Properties predicted by machine learning for possibly hypothetical materials (not calculations):

crystal & symmetry & theory & bulk modulus K [GPa] \\
\hline
CsCa2NH2 & P-3m1, trigonal & ML-r2SCAN+rVV10 & 33 \\
Sc3SnCN & P-3m1 & ML-r2SCAN & 119 \\
BaSrGeO4 & Pnma, orthorhombic & ML-r2SCAN & 79 \\
CuWO4 & Cmcm & ML-r2SCAN & 79 \\